* AlPt2Ti2P [I-42d, no. 122], T = 300 K: ML-DFT-r2SCAN isotopically pure lattice thermal conductivity 17.0 W/(m K)
* a-Ti0.59Ba0.23Si0.09Ge0.09O1.77: ML-r2SCAN+rVV10 (remark: a learned potential made the glass) density 4.22 g/cm³